The numbers that follow are not calculations or measurements: all are machine-learned estimates of what the specified method would give. Some random noise has been added.

ML-r²SCAN | an interstitial Sc atom sitting between the IrO<sub>2</sub> (rutile type) film and the Si(110) surface (remark: an idealized interface) | dopant segregation energy | about -3.6 eV
Question: For substitutional P on the Si site in the interfacial region of amorphous ScTaO<sub>4</sub>/Si(100) (remark: an idealized interface; a learned potential made the glass), what is the segregation energy (final minus initial energy as the dopant leaves the semiconductor interior for the best interface site) in ML-r²SCAN? Answer: -0.6 eV.
For the solute segregation energy (energy with the dopant at its preferred interface site less that with it in the semiconductor) for a single Sb atom replacing Si where alpha-FeSi<sub>2</sub> meets Si(100) (remark: an idealized interface), the ML-r²SCAN value is -0.5 eV.
For the Be_Ge substitutional defect located at the Ge(111)/WGe<sub>2</sub> boundary (remark: an idealized interface), ML-r²SCAN gives the best-site segregation energy as -1.25 eV.
The segregation energy per dopant atom that ML-r²SCAN assigns to the Cd/Ge(100) heterointerface hosting the N_Ge substitutional defect (remark: an idealized interface) is -1.47 eV.
With ML-r²SCAN, the dopant segregation energy for the amorphous La<sub>2</sub>O<sub>3</sub>/Si(100) heterointerface hosting interstitial Ni (remark: an idealized interface; a learned potential made the glass) is -0.2 eV.
In the case of one Ni atom in an interstitial position placed at the TiC-on-Ge(111) interface (remark: an idealized interface), the segregation energy (dopant energy at the best interface site minus that inside the semiconductor) from ML-r²SCAN is -1.2 eV.
The value we adopt for the ML-r²SCAN segregation energy per dopant atom of the Cl interstitial at the boundary between Ge(111) and a film of MoSi<sub>2</sub> (remark: an idealized interface) is -1.3 eV.
If you need the dopant segregation energy (best interface site relative to the semiconductor interior, negative if the interface is preferred) for the Zr_i defect at the junction of ZrNi<sub>3</sub> (relaxed from COD 1523228) and Ge(100) (remark: an idealized interface), ML-r²SCAN gives -1.9 eV.
With the ML-r²SCAN functional, the segregation energy (minimum dopant energy over interface sites minus its energy within the semiconductor) for the amorphous Hf<sub>0.6</sub>Mg<sub>0.4</sub>O<sub>1.6</sub>/Si(100) interface with C substituting for Si (remark: an idealized interface; a learned potential made the glass) works out to -0.98 eV.
